Estimated by a model fitted to DFT

compound & theory & remark & W$_{sep}$ [J m⁻²] \\
\hline
P4/mmm FePt(101) on I41/amd TbVO4(100) & estimated r2SCAN+rVV10 & this method failed a lab check: work of separation & 1.14 \\
orthorhombic Ru$_2$Si(001)/orthorhombic BaCu$_2$Se$_2$(100) stack & estimated r2SCAN+rVV10 & this method failed a lab check: work of separation & 2.59 \\
monoclinic Ir$_4$Si$_5$(001)/tetragonal InPS$_4$(100) stack & estimated r2SCAN+rVV10 & this method failed a lab check: work of separation & 1.1 \\
zinc(0001) coating on dinickel silicide (101) & estimated r2SCAN+rVV10 & this method has passed no lab check, and failed one on pairs that react & 2.43 \\
orthorhombic Nb$_2$B$_3$(010)/tetragonal CoGa$_3$(100) stack & estimated r2SCAN+rVV10 & - & 3.74 \\
rhombohedral RbLuS$_2$(0001)/cubic scandium fluoride (110) stack & estimated r2SCAN+rVV10 & - & 0.31 \\
I4/m Ti5Te4(110) on Pnma PdGe(011) & estimated r2SCAN+rVV10 & - & 0.97 \\
P-421m BaSe3(101) on Fm-3m PbS(111) & estimated r2SCAN+rVV10 & - & 0.5 \\
P63/mmc Zr(10-11) on Fd-3m NdMg2(111) & estimated r2SCAN+rVV10 & - & 2.42 \\
tetragonal Sr$_2$Nb$_5$O$_9$(001)/monoclinic Hf$_2$Te(001) stack & estimated r2SCAN+rVV10 & - & 1.08 \\
orthorhombic platinum tetrafluoride (010)/cubic strontium manganite (111) stack & estimated r2SCAN+rVV10 & - & 2.27 \\
face-centered cubic silver(110)/tetragonal Pt$_3$Ge(112) stack & estimated r2SCAN+rVV10 & - & 2.55 \\